Rough figures, taken from calculations and perturbed at random

approximate HSE06 predicts that a nearest-neighbor pair of W in place of one Hf atom and a Sc atom occupying a Hf site in HfZrO4 (Pc) (an ordered alloy) has a transition level for 0/-1 relative to the VBM of 3.98 eV.